Estimated by a model fitted to DFT

zinc-blende SiGe, defect pair of vanadium in an interstitial position and phosphorus on the germanium site, alloy with ordered site occupancy by estimated HSE06 (remark: shallow levels aren't counted) -> transition level above valence band (+1/0) 0.8 eV
diamond cubic Si, Pt on Si's site next to interstitial Fe by surrogate HSE06 (remark: shallow levels aren't counted) -> 0/-1 charge-state transition energy above the VBM 0.93 eV
cubic GaP, Ti_Ga-Ti_Ga complex by ML-predicted HSE06 (remark: shallow levels aren't counted) -> transition level above valence band (0/-1) 1.9 eV
baddeleyite (ZrO2), W at a site normally held by Zr as a nearest neighbour of one Nb atom in place of a host Zr atom by ML-HSE06 (remark: shallow levels aren't counted) -> +3/+2 ionization level above the VBM 2.85 eV
β-Ga2O3, Fe on Ga's site next to interstitial Mn by ML-estimated HSE06 (remark: shallow levels aren't counted) -> thermodynamic +3/+2 level above the valence band 1.14 eV
CaF2 (Fm-3m), Zr substituting for Ca directly beside the C_Ca substitutional defect by ML-HSE06 (remark: shallow levels aren't counted) -> thermodynamic charge transition level (-2/-3) from the valence band 8.12 eV
2H-MoS2 (P63/mmc), Al_Mo-W_Mo complex by ML-predicted HSE06 (remark: shallow levels aren't counted) -> transition level above valence band (-1/-2) 0.51 eV
wurtzite GaN, Lu_Ga-V_N pair by ML-predicted HSE06 (remark: shallow levels aren't counted) -> (+3/+2) level measured from the valence band maximum 0.29 eV
4H-SiC (P63mc), 1NN complex of one Mg atom in place of a host Si atom with the I-on-Si substitution by ML-predicted HSE06 (remark: shallow levels aren't counted) -> energy of the +2/+1 transition above the valence band top 0.1 eV
sapphire (Al2O3), substitutional carbon on the oxygen sublattice paired with indium replacing an aluminum atom by ML-HSE06 (remark: shallow levels aren't counted) -> position of the +2/0 level above the VBM 2.92 eV
β-Si3N4, complex of the vanadium interstitial and a Si vacancy by ML-estimated HSE06 (remark: shallow levels aren't counted) -> transition level above valence band (+1/0) 0.88 eV
Cu2O (Pn-3m), In on the Cu site paired with a N_i interstitial by surrogate HSE06 (remark: shallow levels aren't counted) -> transition level above valence band (+1/0) 0.51 eV
bulk 2H-WS2, Na_W substitution next to a Fe atom at an interstitial site by surrogate HSE06 (remark: shallow levels aren't counted) -> ε(+1/0) above the valence band maximum 0.1 eV
hexagonal La2O3, nearest-neighbour pair of Zr substituting for La and As substituting for O by estimated HSE06 (remark: shallow levels aren't counted) -> +4/+2 thermodynamic level (from VBM) 2.04 eV
bulk 2H-WSe2, B_W-Mg_W pair by surrogate HSE06 (remark: shallow levels aren't counted) -> E(0/-1) − E_VBM 0.37 eV
zinc-blende InP, substitutional Al on the In sublattice paired with a K_In substitution by ML-predicted HSE06 (remark: shallow levels aren't counted) -> -1/-2 ionization level above the VBM 0.65 eV
α-quartz SiO2 (P3221), zinc replacing a silicon atom beside boron in place of one silicon atom by ML-HSE06 (remark: shallow levels aren't counted) -> thermodynamic +1/0 level above the valence band 0.23 eV
ferroelectric orthorhombic HfO2, Fe on Hf's site next to interstitial Cu by ML-estimated HSE06 (remark: shallow levels aren't counted) -> transition level above valence band (+1/0) 2.56 eV
HfZrO4 (Pc), V_O defect with one Cr atom in an interstitial position as its nearest neighbour, an ordered alloy by estimated HSE06 (remark: shallow levels aren't counted) -> 0/-1 level, VBM-referenced 4.83 eV
zinc-blende AlAs, indium on the aluminum site paired with a nitrogen interstitial by ML-predicted HSE06 (remark: shallow levels aren't counted) -> ε(+1/0) above the valence band maximum 0.43 eV
InGaZnO4 (P2/m), 1NN complex of Sc at a site normally held by Ga with the F interstitial, an ordered alloy by estimated HSE06 (remark: shallow levels aren't counted) -> +2/+1 level relative to the VBM 0.02 eV
litharge-type SnO, Hf occupying one Sn site directly beside substitutional Be on the Sn site by estimated HSE06 (remark: shallow levels aren't counted) -> -1/-2 charge-state transition energy above the VBM 0.59 eV
orthorhombic Si2N2O, nearest-neighbor pair of the silicon vacancy and indium substituting for silicon by ML-estimated HSE06 (remark: shallow levels aren't counted) -> E(+1/0) − E_VBM 0.89 eV
rutile GeO2 (P42/mnm), single In atom replacing Ge directly beside an interstitial N atom by ML-estimated HSE06 (remark: shallow levels aren't counted) -> transition level above valence band (-1/-2) 3.13 eV